Within ML-r²SCAN, ordered Hf1.5Zr1.5RhC [Imma, #74] is found to have a least unscreened plasma energy over polarisations of 2.1 eV.

Within ML-r²SCAN, AlGeRu [Cmcm, #63] is found to have an elastic constant (C13) of 111 GPa.